Calculated results with some random noise added

We ran approximate r2SCAN on interstitial Sn (Sn_i) diffusion in α-quartz GeO2 (q = +4) (remark: r2SCAN's barrier changed by -0.35 eV from the smaller supercell to the larger, so it may not be converged in the cell's size) and found that its migration barrier (along [0 0 1]) is 0.34 eV.